- Na₃O₇Si₂Tm (space group P6₃, no. 173): ML-r2SCAN high-frequency dielectric constant ε∞ (r2SCAN) 2.64
- Zn5TeSe4 (space group I-4m2): ML-r2SCAN high-frequency dielectric constant ε∞ (r2SCAN) 6.70